Surrogate-model predictions

We ran ML-estimated r2SCAN+rVV10 on an Al (110)/YPd3 (110) junction and found that its work of separation is 4.33 J/m².
When an YB12 (110)/GeSe (001) junction is calculated with ML-estimated r2SCAN+rVV10 (remark: this method failed a lab check: work of separation), the work of separation is 1.2 J/m².